Estimated by a model fitted to DFT

Compound; Space group; Case; Functional; Remark; Result
4H-SiC; P63mc; Pt on Si's site next to interstitial Fe; ML-predicted HSE06; shallow levels aren't counted; transition level above valence band (+2/+1) 0.11 eV
bulk 2H-MoS2; -; Ta on Mo's site next to Ta on Mo's site; surrogate HSE06; shallow levels aren't counted; ε(-1/-2) referenced to the valence band edge 0.36 eV
zinc-blende InP; -; F on P's site next to interstitial Cr; ML-HSE06; shallow levels aren't counted; transition level above valence band (+1/0) 0.94 eV
cuprite Cu2O; -; Ti replacing a Cu atom paired with an O vacancy; ML-estimated HSE06; shallow levels aren't counted; position of the +1/0 level above the VBM 1.56 eV
zinc-blende ZnTe; -; one Ni atom in an interstitial position next to the Te_Zn substitutional defect; ML-estimated HSE06; shallow levels aren't counted; transition level above valence band (+2/+1) 0.18 eV
wurtzite AlN; -; Mn on Al's site next to interstitial H; ML-HSE06; shallow levels aren't counted; transition level above valence band (0/-2) 4.08 eV
theta-Al2O3; -; nearest-neighbor pair of Si on the Al site and Sb substituting for Al; ML-HSE06; shallow levels aren't counted; transition level above valence band (+1/-1) 5.66 eV
cubic Y2O3; Ia-3; one Al atom in place of a host Y atom immediately neighbouring substitutional Te on the O site; estimated HSE06; shallow levels aren't counted; E(+5/+4) − E_VBM 0.12 eV
monoclinic ZrO2; -; extra C atom between lattice sites directly beside the Si_Zr substitutional defect; ML-HSE06; shallow levels aren't counted; E(+2/+1) − E_VBM 3.12 eV
zinc-blende Si0.5Ge0.5; F-43m; Sn replacing Ge paired with interstitial vanadium, an ordered alloy; surrogate HSE; shallow levels aren't counted; transition level above valence band (+2/+1) 0.25 eV
alpha-quartz GeO2; -; complex of Mg on the Ge site and Ni replacing a Ge atom; estimated HSE06; shallow levels aren't counted; thermodynamic -3/-4 level above the valence band 4.57 eV
alpha-quartz SiO2; P3221; Fe_Si-C_i complex; ML-predicted HSE06; shallow levels aren't counted; -1/-2 level relative to the VBM 6.55 eV
diamond; -; substitutional As on the C site directly beside an extra Li atom between lattice sites; ML-estimated HSE06; shallow levels aren't counted; thermodynamic charge transition level (+2/+1) from the valence band 2.56 eV
rock-salt MgO; -; Ba_Mg-S_O complex; ML-HSE06; shallow levels aren't counted; +4/+2 ionization level above the VBM 0.4 eV
HfO2; Pca21; Ti on Hf's site next to interstitial H; estimated HSE06; shallow levels aren't counted; transition level above valence band (-2/-3) 5.26 eV
zinc-blende ZnS; -; vacancy on the sulfur site beside a Ti_Zn substitution; ML-predicted HSE06; shallow levels aren't counted; +1/0 thermodynamic level (from VBM) 1.92 eV
diamond cubic Si; Fd-3m; Sn on Si's site next to interstitial Mn; ML-estimated HSE06; shallow levels aren't counted; +2/+1 level relative to the VBM 0.34 eV
α-GaN; -; vacancy on the gallium site beside a Nb_Ga substitution; ML-HSE06; shallow levels aren't counted; transition level above valence band (-1/-2) 3.12 eV
wurtzite ZnO; -; 1NN complex of one In atom in place of a host Zn atom with one Ge atom in place of a host Zn atom; surrogate HSE06; shallow levels aren't counted; E(+3/+2) − E_VBM 1.89 eV
beta-Ga2O3; C2/m; Sn replacing a Ga atom beside Na at a Ga site; ML-predicted HSE06; shallow levels aren't counted; transition level above valence band (+2/+1) 0.38 eV
zinc-blende GaAs; F-43m; nearest-neighbor pair of Ta in place of one Ga atom and N at an As site; ML-HSE06; shallow levels aren't counted; E(+2/+1) − E_VBM 0.37 eV
HfZrO4; Pc; C on Hf's site next to Sr on Hf's site, an ordered alloy; ML-HSE06; shallow levels aren't counted; ε(+1/0) − E_V 0.77 eV
bixbyite Sc2O3; -; Cl_O-Sn_Sc complex; estimated HSE06; shallow levels aren't counted; ε(0/-1) above the valence band maximum 5.29 eV
A-type La2O3; -; nearest-neighbour pair of Fe occupying one La site and Fe at an interstitial site; surrogate HSE06; shallow levels aren't counted; transition level above valence band (-2/-3) 4.76 eV
bulk hexagonal BN; -; complex of a Sb atom occupying a B site and a C atom at an interstitial site; surrogate HSE06; shallow levels aren't counted; ε(0/-1) − E_V 3.96 eV
cassiterite (SnO2); -; Fe_Sn-Sb_Sn pair; ML-estimated HSE06; shallow levels aren't counted; (+2/+1) level measured from the valence band maximum 0.59 eV
zinc-blende CdTe; -; complex of substitutional Si on the Cd sublattice and interstitial Li; ML-estimated HSE06; shallow levels aren't counted; ε(+3/+1) − E_V 0.89 eV
zinc-blende GaP; F-43m; single Mn interstitial adjacent to S at a site normally held by P; ML-estimated HSE06; shallow levels aren't counted; ε(+1/0) above the valence band maximum 1.74 eV